These calculated values have been blurred a little, so none is exact

Q: What does approximate HSE06 give for a single F interstitial with C substituting for O as its nearest neighbour in monoclinic HfO2 (remark: C_O–F_i(+5) can rearrange into a lower defect; C_O–F_i(+5) may not be converged; C_O–F_i(+4) can rearrange into a lower defect; C_O–F_i can rearrange into a lower defect)?
A: The +5/+4 ionization level above the VBM is 1.22 eV.

Q: What does approximate HSE06 give for the Si_Al-V_Al pair in alpha-Al2O3 (R-3c) (remark: Si_Al–v_Al can rearrange into a lower defect)?
A: The position of the -1/-2 level above the VBM is 1.42 eV.